Estimates, from a fitted model

# ML-estimated dielectric constant
La3TmN4 is 80
Al4Si0.01Ge2.99O12 is 6.8
Gd5La3O12 is 24
YHg2I7 is 8
La11Yb3Ga4O27 is 19
Cu4IrF12 is 5.5
La3ClO4 is 17
Mn0.9024S0.0376O is 19
MgSb2 is 20
manganese tetrathiomolybdate is 11
Na1.59Tl0.41MoO4 is 8
Li2TiCuO4 is 16
Sc3MnSe4NO6 is 13
Nd1.89Ce0.11CuO4 is 21
Al0.94B0.06N is 10
TlBiMoCrO8 is 25
Sn0.91Ni0.09O2 is 13
Ba4CoTaO8 is 20
AgPF6 is 5.3
Li3Sb0.97Yb0.03B0.059O4.089 is 11
YbCrS3 (Pnma) is 19
Gd4CoWO10 is 21
Li2Mn8B4O15 is 11
Li2PdO3 is 12
AgYSe2O6 is 10
In0.9Se0.1Te is 22
PdCoF6 is 6.3
IrBr is 8.0
DyTiNbO6 is 27
InTe2Au is 14
Zn4YCo3O10 is 15
Ca2MnMoO6 is 27